Surrogate-model predictions

Compound, Theory, Remark, Result
Pnma ThS2(011) on P42/mnm MnF2(100), ML-predicted r2SCAN+rVV10, -, work of separation (WoS) 0.95 J/m²
cubic PaIr3 (100) on top of cubic V3Ge (110), ML-predicted r2SCAN+rVV10, -, work of separation (WoS) 6.1 J/m²
tetragonal ZnIn2Te4 (001) on top of cubic YNiSb (100), ML-predicted r2SCAN+rVV10, -, work of separation (WoS) 1.79 J/m²
Pnma Co2Si(001) on Cmcm ZrSi2(010), ML-predicted r2SCAN+rVV10, -, work of separation (WoS) 4.56 J/m²
cubic LaPb3 (110) on top of cubic AgSbF6 (110), ML-predicted r2SCAN+rVV10, this method failed a lab check: work of separation, work of separation (WoS) 3.07 J/m²
P63mc BeO(11-20) on R-3m AgScO2(01-12), ML-predicted r2SCAN+rVV10, -, work of separation (WoS) 1.71 J/m²
hexagonal Tm (10-10) on top of cubic BaTe (100), ML-predicted r2SCAN+rVV10, this method failed a lab check: work of separation, work of separation (WoS) 0.87 J/m²
Fm-3m DyH2(111) on Pnma Co2Si(001), ML-predicted r2SCAN+rVV10, -, work of separation (WoS) 2.51 J/m²
orthorhombic Ru4Si3 (001) on top of hexagonal YSi2 (10-10), ML-predicted r2SCAN+rVV10, -, work of separation (WoS) 3.38 J/m²
P21/c NdS2(100) on Fm-3m AgBr(110), ML-predicted r2SCAN+rVV10, -, work of separation (WoS) 0.84 J/m²
Pmmn CuTe(001) on P-62m Pd2Si(10-10), ML-predicted r2SCAN+rVV10, -, work of separation (WoS) 0.94 J/m²
Mo (110) on FeB-structured ZrSi (210), ML-predicted r2SCAN+rVV10, "this method has passed no lab check, and failed one on pairs that react", interfacial cleavage energy 4.3 J/m²
tetragonal Mo5Ge3 (100) on top of TiSi2 (010) (Cmcm), ML-predicted r2SCAN+rVV10, -, work of separation (WoS) 3.24 J/m²
cubic YAg (111) on top of cubic ThO2 (111), ML-predicted r2SCAN+rVV10, this method failed a lab check: work of separation, work of separation (WoS) 1.19 J/m²
hexagonal Os (10-11) on top of tetragonal V3B2 (100), ML-predicted r2SCAN+rVV10, -, work of separation (WoS) 5.94 J/m²
P63/m Ti3Se4(10-10) on Fm-3m Li2S(110), ML-predicted r2SCAN+rVV10, this method failed a lab check: work of separation, work of separation (WoS) 0.72 J/m²
cubic K2O (110) on top of orthorhombic MoO3 (100), ML-predicted r2SCAN+rVV10, -, work of separation (WoS) 0.82 J/m²
Pm-3m VIr3(111) on P63/mmc Cd(0001), ML-predicted r2SCAN+rVV10, -, work of separation (WoS) 2.73 J/m²
In (101) on anti-CdI2-structured Nb2C (01−11), ML-predicted r2SCAN+rVV10, "this method has passed no lab check, and failed one on pairs that react", interfacial cleavage energy 2.36 J/m²
Pm-3m YZn(111) on P4/mbm Hf3Si2(100), ML-predicted r2SCAN+rVV10, -, work of separation (WoS) 3.03 J/m²
CoAl (110) on rock salt-structured KBr (110), ML-predicted r2SCAN+rVV10, this method failed a lab check: a work of adhesion's change between two substrates, interfacial cleavage energy 0.37 J/m²
Nb(110) on SiO2(101) (α-cristobalite structure), ML-predicted r2SCAN+rVV10, this method failed a lab check: a work of adhesion's change between two substrates, interfacial cleavage energy 0.7 J/m²
monoclinic Pd5B2 (100) on top of TiO2 (100) (P42/mnm), ML-predicted r2SCAN+rVV10, this method failed a lab check: work of separation, work of separation (WoS) 1.08 J/m²
tetragonal TaRu (101) on top of cubic YMg (110), ML-predicted r2SCAN+rVV10, -, work of separation (WoS) 3.19 J/m²
orthorhombic Sr3As4 (010) on top of hexagonal Si3N4 (10-10), ML-predicted r2SCAN+rVV10, -, work of separation (WoS) 1.81 J/m²
cubic Au (111) on top of monoclinic ScNbO4 (010), ML-predicted r2SCAN+rVV10, this method failed a lab check: work of separation, work of separation (WoS) 0.62 J/m²
Au (111) on rock salt-structured ZrC (001), ML-predicted r2SCAN+rVV10, "this method has passed no lab check, and failed one on pairs that react", interfacial cleavage energy 1.99 J/m²
cubic Pb (100) on top of rhombohedral CuInO2 (01-12), ML-predicted r2SCAN+rVV10, this method failed a lab check: work of separation, work of separation (WoS) 0.73 J/m²
monoclinic ScNbO4 (010) on top of orthorhombic CaH2 (100), ML-predicted r2SCAN+rVV10, -, work of separation (WoS) 1.32 J/m²
Cmcm ZrTe5(010) on Im-3m Ta(110), ML-predicted r2SCAN+rVV10, -, work of separation (WoS) 1.88 J/m²
P63/mmc Ti2AlC(0001) on P4/mmm NbRu(101), ML-predicted r2SCAN+rVV10, -, work of separation (WoS) 4.88 J/m²
cubic NbRuSb (110) on top of orthorhombic GeS (001), ML-predicted r2SCAN+rVV10, -, work of separation (WoS) 1.48 J/m²